Estimated by a model fitted to DFT

- zinc-blende SiGe (F-43m), C at a Si site next to a Cu_i interstitial, an ordered alloy: estimated HSE06 (remark: shallow levels aren't counted) ε(+1/0) above the valence band maximum 0.83 eV
- 4H-SiC, first-neighbour pair formed by S substituting for C and Bi on the C sublattice: surrogate HSE06 (remark: shallow levels aren't counted) ε(+1/0) above the valence band maximum 2.81 eV
- sapphire (Al2O3), Co interstitial with Si substituting for Al as its nearest neighbour: estimated HSE06 (remark: shallow levels aren't counted) transition level above valence band (+2/0) 5.9 eV
- bixbyite Sc2O3, Li interstitial with Se on the O sublattice as its nearest neighbour: ML-HSE06 (remark: shallow levels aren't counted) transition level above valence band (+3/+1) 1.46 eV
- bixbyite In2O3, La_In-N_i complex: ML-estimated HSE06 (remark: shallow levels aren't counted) ε(0/-1) above the valence band maximum 2.23 eV
- wurtzite GaN, beryllium in place of one gallium atom paired with an Y_Ga substitution: ML-predicted HSE06 (remark: shallow levels aren't counted) transition level above valence band (0/-1) 0.57 eV
- bulk 2H-MoS2, extra F atom between lattice sites with the Ge-on-Mo substitution as its nearest neighbour: surrogate HSE06 (remark: shallow levels aren't counted) transition level above valence band (-1/-2) 0.76 eV
- monoclinic ZrO2, substitutional Mg on the Zr sublattice paired with interstitial Co: ML-estimated HSE06 (remark: shallow levels aren't counted) transition level above valence band (+3/+1) 0.67 eV
- alpha-quartz GeO2 (P3121), complex of Cl on the O sublattice and a single Mg atom replacing Ge at nearest-neighbour separation: ML-estimated HSE06 (remark: shallow levels aren't counted) transition level above valence band (+2/+1) 0.32 eV
- tetragonal SrTiO3, Mg in place of one Ti atom next to Zn replacing a Ti atom: estimated HSE06 (remark: shallow levels aren't counted) transition level above valence band (0/-2) 0.86 eV
- HfO2 (Pca21), Lu-on-Hf substitution with a single Mo atom replacing Hf as its nearest neighbour: surrogate HSE06 (remark: shallow levels aren't counted) thermodynamic charge transition level (-4/-5) from the valence band 5.66 eV
- cubic BN, nearest-neighbour pair of Al substituting for B and Lu on the B sublattice: ML-HSE06 (remark: shallow levels aren't counted) ε(+2/+1) above the valence band maximum 0.07 eV
- hexagonal La2O3, nearest-neighbor pair of an extra, interstitial Ni atom and C on the O site: ML-predicted HSE06 (remark: shallow levels aren't counted) ε(+2/+1) above the valence band maximum 2.93 eV
- rock-salt MgO, strontium replacing a magnesium atom next to a cobalt atom at an interstitial site: ML-estimated HSE06 (remark: shallow levels aren't counted) thermodynamic charge transition level (+3/+2) from the valence band 1 eV
- wurtzite BeO, one Ti atom in place of a host Be atom directly beside Sc at a site normally held by Be: estimated HSE06 (remark: shallow levels aren't counted) transition level above valence band (+3/+2) 3.11 eV
- wurtzite AlN, complex of Na in place of one Al atom and a H atom at an interstitial site: surrogate HSE06 (remark: shallow levels aren't counted) location of ε(-1/-3) above the valence band edge 4.81 eV
- InGaZnO4 (P2/m), interstitial Cr next to interstitial F, an ordered alloy: ML-estimated HSE06 (remark: shallow levels aren't counted) location of ε(+1/0) above the valence band edge 2.3 eV
- zinc-blende GaSb (F-43m), interstitial Fe beside a Cd atom occupying a Ga site: ML-estimated HSE06 (remark: shallow levels aren't counted) position of the 0/-1 level above the VBM 0.52 eV
- diamond cubic Si, interstitial C next to interstitial Li: surrogate HSE06 (remark: shallow levels aren't counted) (+1/0) level measured from the valence band maximum 0.52 eV
- β-Si3N4, Sn_Si substitution beside substitutional La on the Si sublattice: ML-HSE06 (remark: shallow levels aren't counted) energy of the +1/0 transition above the valence band top 0.62 eV
- anatase TiO2, Zr_Ti-C_i pair: surrogate HSE06 (remark: shallow levels aren't counted) +1/0 ionization level above the VBM 3.45 eV
- α-quartz SiO2, first-neighbour pair formed by substitutional C on the O site and an extra N atom between lattice sites: ML-estimated HSE06 (remark: shallow levels aren't counted) thermodynamic charge transition level (0/-1) from the valence band 5.5 eV
- zinc-blende GaAs (F-43m), Ge_Ga-Se_As complex: ML-predicted HSE06 (remark: shallow levels aren't counted) position of the +2/0 level above the VBM 1.04 eV
- germanium, single Te atom replacing Ge with the Au_Ge substitutional defect as its nearest neighbour: ML-estimated HSE06 (remark: shallow levels aren't counted) ε(+1/0) − E_V 0.22 eV